Neural-network predictions (not simulated directly).

Q: What does ML-r2SCAN give for Zr$_{2}$CuWGe$_{2}$ (Immm)?
A: The energy of formation including the spin-orbit interaction is -0.54 eV atom⁻¹.